Within ML-DFT (r2SCAN), C15H9N (space group R3c) is found to have a r2SCAN electronic dielectric constant of 3.21.
PtZn/Ge(100) was studied in ML-r2SCAN with HSE06 band edges (remark: this method failed a lab check), where its n-type SBH equals 0.59 eV.